Surrogate-model predictions for possibly hypothetical materials:

ML-DFT (r2SCAN) run on SmV7O12 in Im-3, #204 (remark: 4f moments left out) finished: magnon band width = 189 meV
ML-r2SCAN+rVV10 and r2SCAN run on Li2Co2H6NClO9 in P63/mcm, #193 finished: polaron binding energy for electrons = 279 meV
ML-r2SCAN+rVV10 run on MnP2S6 in C2/c, #15 finished: vibrational free energy at 50 K = 49.6 meV per atom
ML-DFT (r2SCAN) run on Pr9Zr3Co10Pd2 in Immm finished: imaginary part of the interband dielectric function at 0.5 eV = 64